All results below come from a machine-learned surrogate that estimates what the named method would give; none is a calculation or measurement. Some random noise has been added.

For substitutional Ga in the interfacial region of WSi2 (MoSi2 type)/Ge(110) (remark: an idealized interface), the solute segregation energy (energy with the dopant at its preferred interface site less that with it in the semiconductor) at the surrogate r2SCAN level of theory is about -0.35 eV.
For the bulk-to-interface segregation energy of an interstitial Pt atom at the boundary between Si(001) and a film of amorphous HfSiO4 (remark: an idealized interface; a learned potential made the glass), surrogate r2SCAN yields -0.4 eV.
Method: surrogate r2SCAN; property: bulk-to-interface transfer energy (dopant energy at the best interface site minus that in the semiconductor); structure: the Ag_i defect at the boundary between Si(001) and a film of amorphous SnO2 (remark: an idealized interface; a learned potential made the glass); value: -2.3 eV.
If surrogate r2SCAN is used for substitutional P at an interface site in the ZrSi2/Ge(111) stack (remark: an idealized interface), the resulting segregation energy (best interface site versus semiconductor bulk, negative values favour pile-up) is about -1.4 eV.
Surrogate r2SCAN | the Be5Au/Si(110) heterointerface hosting As occupying one Si site (remark: an idealized interface) | dopant segregation energy (positive if the dopant prefers the semiconductor interior to every interface site) | -0.8 eV
Next is the Ru_i defect at the boundary between Si(111) and a film of Zn (remark: an idealized interface), where surrogate r2SCAN puts the dopant segregation energy (positive if the dopant prefers the semiconductor interior to every interface site) at about -2.0 eV.
The segregation energy per atom (most stable interface position minus a position inside the semiconductor) obtained with surrogate r2SCAN for a single Li interstitial at the interface between amorphous Ta0.7Ga0.3O2.2 and Si(001) (remark: an idealized interface; a learned potential made the glass) is -2.0 eV.
For the F interstitial at the interface of Ge(111) with an overlayer of BaSi (remark: an idealized interface), surrogate r2SCAN gives the interfacial segregation energy (energy at the preferred interface site, taking the semiconductor interior as zero) as -3.8 eV.
Here the segregation energy (dopant energy at the best interface site minus that inside the semiconductor) for one Sb atom in place of a host Ge atom placed at the Nb5Si3 (relaxed from COD 1528784)-on-Ge(001) interface (remark: an idealized interface) is given by surrogate r2SCAN as -1.2 eV.
For Ge occupying one Si site sitting between the Au film and the Si(110) surface (remark: an idealized interface), we find the surrogate r2SCAN energy of segregation (dopant at the optimal interface site minus dopant in the semiconductor) to be 0.2 eV.
Note on the Ni interstitial in the interfacial region of Zr2Si/Si(111) (remark: an idealized interface): segregation energy with surrogate r2SCAN is about -1.5 eV.
For the Sc_i defect sitting between the Hf2Ni film and the Si(001) surface (remark: an idealized interface), the segregation energy per atom (most stable interface position minus a position inside the semiconductor) expected from surrogate r2SCAN is -3.8 eV.
Surrogate r2SCAN predicts the segregation energy (final minus initial energy as the dopant leaves the semiconductor interior for the best interface site) for an interstitial vanadium atom where NbCo2Ga meets Si(001) (remark: an idealized interface) to be about -1.9 eV.
